| Formula | Symmetry | Method | Polaron-renormalized electron effective mass [m_0] |
|---|---|---|---|
| LiAsTeO6 | P-31c | ML-r²SCAN | 0.70 |